Rough figures, taken from calculations and perturbed at random.

Next is Ga_Si at the a-Ti0.62(Si,Ge)0.38/Si0.5Ge0.5 contact (sample 1, plane 4, site 1, neighbours: 2 Ge, 2 Si), where approximate HSE06 + spin-orbit coupling puts the ΔSBH for electrons at about 0.86 eV.
For the ΔSBH for electrons of a-Ti0.50(Si,Ge)0.50/Si0.5Ge0.5 interface model 7 with Sb_Ge in plane 1 (site 3, first shell of 2 Ge and 2 Si), approximate r2SCAN (VASP, relaxed) yields -0.31 eV.
The approximate r2SCAN (Ansatz, on VASP's structure) prediction for the ΔSBH for electrons of Ga_Si at the a-Ti0.50(Si,Ge)0.50/Si0.5Ge0.5 interface (wide sample 6, layer 2, site 3, nearest neighbors: 2 Ge, 2 Si) is 0.35 eV.
System: substitutional B on Si site 2 (4 Zr and 3 Si neighbors) in layer 1 of the a-Zr0.50Si0.50/Si interface (sample 4); functional: approximate r2SCAN (Ansatz, unrelaxed); ΔSBH for electrons: 0.04 eV.
Applied to substitutional In on Si site 1 (3 Ti and 3 Si neighbors) in layer 1 of the a-Ti0.50Si0.50/Si interface (sample 11), approximate r2SCAN (Ansatz, unrelaxed, spin orbit: False) gives the ΔSBH for electrons as about 0.15 eV.
Modelling interstitial As in the amorphous film of an a-Hf0.50Si0.50/Si contact (site 3, 1 Hf and 5 Si neighbors, sample 4) with approximate HSE06 + spin-orbit coupling, one finds that the ΔSBH for electrons is about -0.13 eV.
For the ΔSBH for electrons for a-Ti0.50(Si,Ge)0.50/Si0.5Ge0.5 interface model 1 with B_Ge in plane 3 (site 3, first shell of 2 Ge and 2 Si), the approximate r2SCAN (VASP, relaxed) value is 0.64 eV.
With approximate r2SCAN (VASP, relaxed), the ΔSBH for electrons for the As-on-Ge defect in atomic layer 2 (site 2, next to 4 Ge atoms) of the Ge/amorphous Ti0.50Ge0.50 junction, sample 1 is about -0.23 eV.
